Surrogate-model predictions

We ran ML-predicted HSE06 on the Fe interstitial and a single Ca atom replacing Si side by side in orthorhombic Si2N2O and found that its neutral-state association energy is 4.13 eV.

When a pair made of a vanadium interstitial and phosphorus incorporated on the oxygen sublattice in corundum (Al₂O₃) is calculated with ML-hybrid DFT (HSE06), the Eb (P_{O} (q = +1) + vanadiumᵢ (q = +2) ⇌ (P_{O}-vanadiumᵢ) (q = +3), energy released on pairing) is 0.88 eV.

When a nearest-neighbor pair of interstitial hydrogen and antimony replacing a carbon atom in 4H-SiC is calculated with ML-HSE06, the binding energy (positive if they attract) (Sb_C(+1) + H_i(+1) → Sb_C–H_i(+2)) is -0.09 eV.

When substitutional vanadium neighboring substitutional Au in germanium is calculated with ML-estimated HSE06, the binding energy (neutral defects, isolated defects minus complex) is 1.42 eV.

When an interstitial Cl atom as a nearest neighbour of Mn occupying one Ga site in wurtzite GaN is calculated with ML-predicted HSE06, the binding energy of the neutral pair is 2.13 eV.

We ran ML-estimated HSE06 on a nearest-neighbor pair of a K atom at an interstitial site and Zr at a Hf site in HfO2 in Pca21 and found that its complex binding energy for total charge 0 is 0.41 eV.

We ran estimated HSE06 on the first-neighbour pair formed by F occupying one As site and one In atom in place of a host Al atom in zinc-blende AlAs and found that its association energy for F_As(+2) + In_Al(0) → F_As–In_Al(+2) is 0.41 eV.

We ran estimated HSE06 on a complex of a phosphorus atom occupying an indium site and antimony in place of one indium atom in zinc-blende InP and found that its binding energy, neutral complex from neutral partners is 0.45 eV.

We ran ML-estimated HSE06 on a complex of silicon replacing a carbon atom and a potassium atom at an interstitial site in diamond (C) and found that its binding energy (positive if they attract) (Si_C(0) + K_i(+1) → Si_C–K_i(+1)) is -0.19 eV.

We ran surrogate HSE06 on an O interstitial beside a S atom occupying an O site in monoclinic Ga2O3 and found that its binding energy with pair and constituents neutral is 0.58 eV.

We ran ML-estimated HSE06 on substitutional iron on the zinc sublattice next to an extra, interstitial hydrogen atom in wurtzite ZnO and found that its binding energy (positive if they attract) (between neutral defects) is 0.26 eV.

When a single Nb atom replacing Zr adjacent to Na on the Zr sublattice in monoclinic ZrO2 is calculated with estimated HSE06, the binding energy (positive if they attract) (between neutral defects) is 4 eV.

We ran surrogate HSE06 on the In_Zr-Fe_i pair in Hf0.5Zr0.5O2 in hafnia's polar orthorhombic form, with Hf and Zr in alternate (001) planes and found that its binding energy (positive if they attract) (between neutral defects) is 3.36 eV.

When Ge on Al's site next to P on Al's site in wurtzite AlN is calculated with estimated HSE06, the binding energy for Ge_Al(+1) + P_Al(+2) → Ge_Al–P_Al(+3) is -1.1 eV.

We ran estimated HSE06 on interstitial Cu next to interstitial F in α-quartz SiO2 and found that its neutral binding energy is 5.87 eV.

We ran ML-estimated HSE06 on substitutional K on the Ga site directly beside the K-on-Ga substitution in CuAu-I ordered InGaAs2 in P-4m2 (an ordered alloy) and found that its binding energy (positive if they attract) (K_Ga(-1) + K_Ga(0) → K_Ga–K_Ga(-1)) is 0.53 eV.